Estimated by a model fitted to DFT

ML-HSE06 gives La on Hf's site next to Na on Hf's site in monoclinic HfO2 (remark: shallow levels aren't counted) a ε(+1/0) referenced to the valence band edge of 0.54 eV.
ML-HSE06 predicts that Cl at a site normally held by C as a nearest neighbour of the I_C substitutional defect in cubic diamond (C) (remark: shallow levels aren't counted) has a +2/+1 level relative to the VBM of 1.38 eV.
ML-HSE06 predicts that La substituting for Sr with substitutional N on the O site as its nearest neighbour in tetragonal SrTiO3 (remark: shallow levels aren't counted) has a transition level above valence band (+4/+3) of 1.43 eV.
surrogate HSE06 predicts that O on the F sublattice adjacent to the Nb_Ca substitutional defect in fluorite CaF2 (remark: shallow levels aren't counted) has a transition level above valence band (0/-1) of 7.96 eV.
surrogate HSE06 predicts that C on N's site next to interstitial N in wurtzite AlN (remark: shallow levels aren't counted) has a transition level above valence band (+4/+3) of 0.18 eV.
ML-HSE06 gives the Re_Al-Ni_i pair in cubic AlAs (remark: shallow levels aren't counted) an energy of the +1/0 transition above the valence band top of 0.96 eV.
estimated HSE06 predicts that one Hf atom in place of a host La atom with a single Na atom replacing La as its nearest neighbour in hexagonal La2O3 [P-3m1] (remark: shallow levels aren't counted) has a -1/-2 ionization level above the VBM of 5.04 eV.
ML-predicted HSE06 gives an interstitial Li atom next to interstitial F in silicon (remark: shallow levels aren't counted) a +2/0 thermodynamic level (from VBM) of 0.29 eV.
ML-estimated HSE06 predicts that the Li_Zr-N_O complex in monoclinic ZrO2 (remark: shallow levels aren't counted) has a ε(-1/-2) referenced to the valence band edge of 2.76 eV.
ML-estimated HSE06 predicts that a Sr_Si substitution beside Be in place of one Si atom in β-Si3N4 (remark: shallow levels aren't counted) has a transition level above valence band (-2/-3) of 2.82 eV.
ML-estimated HSE06 gives Mn on W's site next to Mo on W's site in 2H-WS2 (remark: shallow levels aren't counted) a (+1/0) level measured from the valence band maximum of 0.32 eV.
ML-estimated HSE06 predicts that Be on Mo's site next to Lu on Mo's site in molybdenite (MoS2) [P63/mmc] (remark: shallow levels aren't counted) has a position of the -1/-2 level above the VBM of 0.89 eV.
ML-predicted HSE06 predicts that the first-neighbour pair formed by Be on the Al sublattice and an extra Be atom between lattice sites in α-Al2O3 (remark: shallow levels aren't counted) has a transition level above valence band (+1/-1) of 6.56 eV.
surrogate HSE06 gives substitutional Ag on the Ga sublattice paired with Si replacing a Ga atom in β-Ga2O3 (remark: shallow levels aren't counted) a 0/-1 level, VBM-referenced of 1.64 eV.
estimated DFT-HSE06 gives interstitial sodium neighboring interstitial vanadium in alpha-quartz SiO2 [P3221, trigonal] (remark: shallow levels aren't counted) a transition level above valence band (+3/+2) of 2.62 eV.
surrogate HSE06 gives the Ge-on-Ga substitution and the Cl_i defect side by side in wurtzite GaN [P63mc] (remark: shallow levels aren't counted) a thermodynamic charge transition level (+1/0) from the valence band of 2.05 eV.